Please note that all values here are machine-learned estimates of the indicated method's results, not actual calculations or measurements. Some random noise has been added.

For the binding energy (positive if they attract) (between neutral defects) of the complex formed by Ni in an interstitial position and a Sr-on-Ge substitution in zinc-blende Si0.5Ge0.5 (ordered alloy structure), surrogate HSE yields 2.72 eV.
The table lists the surrogate HSE stepwise interstitial binding energy for interstitial chlorine attached to the In4V complex in diamond cubic Si (Fd-3m) (remark: all defects neutral) as about 3.7 eV.
Question: For substitutional vanadium paired with a cobalt interstitial defect in diamond-cubic germanium, what is the binding energy Eb (> 0 is attractive) for neutral defects in surrogate HSE? Answer: 1.66 eV.
If you need the binding energy Eb for neutral defects (energy released on pairing) for Te on Ge's site next to interstitial Mn in diamond-cubic Ge (Fd-3m), surrogate HSE gives 0.8 eV.
